Output of a DFT surrogate for real and hypothetical materials (not first-principles results).

[ML-DFT (r2SCAN)] SrCu₂Te₃ (Amm2, orthorhombic): bulk modulus B_0 = 39.0 GPa
[ML-r2SCAN+rVV10] CsH (P3121): bulk modulus B_0 = 11.3 GPa